Formula & Functional & Remark & Valence band step from In$_{0.125}$Al$_{0.3125}$Ga$_{0.5625}$N to In$_{0.25}$Al$_{0.625}$Ga$_{0.125}$N [eV] \\
\hline
In$_{0.25}$Al$_{0.625}$Ga$_{0.125}$N–In$_{0.125}$Al$_{0.3125}$Ga$_{0.5625}$N heterointerface, (10−10) orientation, at the in-plane lattice constant of Al$_{0.5}$Ga$_{0.5}$N & ML-HSE06 + spin-orbit coupling & this method failed a lab check & -0.11 \\